Rough figures, taken from calculations and perturbed at random.

Within approximate r2SCAN+rVV10 with HSE06 band edges, the CBO (top layer relative to the bottom layer) for a bilayer with BiClTe on top of GeBi₂Te₄ comes to about 0.4 eV.
Using approximate HSE06 + SOC, we find that the VBO (first layer relative to the second layer) for InAs0.6875P0.3125/InAs on GaSb(001) is -0.21 eV.
Within approximate HSE06, the pairing energy for neutral pair from neutral constituents (> 0 is attractive) for a zinc–aluminum defect pair (Zn_Ga–Al_Ga) in alpha-gallium(III) nitride comes to -0.49 eV.
If approximate HSE06 is used for a nitrogen–fluorine defect pair (N_O–F_O) in α-quartz germanium oxide (P3₁21, trigonal) (remark: the host may rearrange around F_O–N_O(+3); F_O–N_O(+3) may not be converged; F_O–N_O(+1) has rearranged away from the named sites), the resulting E_CBM - E(3+/+) is 5.14 eV.
